Estimates for ideal, clean interfaces

{"formula": "hexagonal MgMoN2(10-12)/tetragonal BaTe3(001) junction", "xc": "ML-predicted r²SCAN+rVV10", "interfacial work of separation [J m⁻²]": 0.98}
{"formula": "cubic Ag(100)/hexagonal Lu(0001) junction", "xc": "ML-predicted r²SCAN+rVV10", "interfacial work of separation [J m⁻²]": 2.94}
{"formula": "P63/mmc V2GaC(0001) on P63/mmc CuS(0001)", "xc": "ML-predicted r²SCAN+rVV10", "interfacial work of separation [J m⁻²]": 4.85}
{"formula": "trigonal Ta2C(0001)/monoclinic MoO2(10-1) junction", "xc": "ML-predicted r²SCAN+rVV10", "interfacial work of separation [J m⁻²]": 3.88}